Estimated by a model fitted to DFT

Calculations on P6/mmm ScB2(0001) on 4H SiC(0001)A with ML-estimated r2SCAN+rVV10 (remark: this method failed a lab check: work of separation) yield an ideal work of separation of 4.8 J m⁻².

Calculations on Pm-3m ScPd3(111) on Pm-3m YZn(110) with ML-estimated r2SCAN+rVV10 yield an ideal work of separation of 3.2 J m⁻².

Calculations on the tetragonal Ta2Si (112)/orthorhombic Ni3B (010) interface with ML-estimated r2SCAN+rVV10 yield an ideal work of separation of 5.7 J m⁻².

With ML-estimated r2SCAN+rVV10, we obtain for the orthorhombic BaAg2 (011)/body-centered tetragonal In (101) interface an ideal work of separation of 1.1 J m⁻².

With ML-estimated r2SCAN+rVV10, we obtain for the monoclinic ZnAs2 (100)/orthorhombic CoAsS (010) interface an ideal work of separation of 1 J m⁻².

Calculations on the bcc Na (110)/perovskite YScO3 (110) interface with ML-estimated r2SCAN+rVV10 (remark: this method failed a lab check: work of separation) yield an ideal work of separation of 0.8 J m⁻².

With ML-estimated r2SCAN+rVV10, we obtain for the fcc Pt (111)/orthorhombic Ru5Si3 (100) interface an ideal work of separation of 4.4 J m⁻².

With ML-estimated r2SCAN+rVV10, we obtain for Pnma Ni2Si(101) on Immm RbO(011) (remark: this method failed a lab check: work of separation) an ideal work of separation of 0.7 J m⁻².

Calculations on the hexagonal Be (10-10)/mullite-type Bi2Al4O9 (100) interface with ML-estimated r2SCAN+rVV10 (remark: this method failed a lab check: work of separation) yield an ideal work of separation of 0.9 J m⁻².

Calculations on P63/mmc NiAs(10-10) on I-42d CuGaS2(110) with ML-estimated r2SCAN+rVV10 (remark: this method failed a lab check: work of separation) yield an ideal work of separation of 1.2 J m⁻².

Calculations on the NaCl-type LuN (100)/monazite-type LaVO4 (010) interface with ML-estimated r2SCAN+rVV10 yield an ideal work of separation of 1.1 J m⁻².

Calculations on the fcc Pd (111)/hexagonal Ta2AlC (0001) interface with ML-estimated r2SCAN+rVV10 yield an ideal work of separation of 5.6 J m⁻².